Surrogate-model predictions

Crystal & Functional & Interface separation energy [J m⁻²] \\
\hline
Pm-3m YZn(110) on Immm Ti3B4(001) & ML-r2SCAN+rVV10 & 2.55 \\
monoclinic zinc tungstate (110)/hexagonal molybdenum diselenide (0001) interface & ML-r2SCAN+rVV10 & 0.43 \\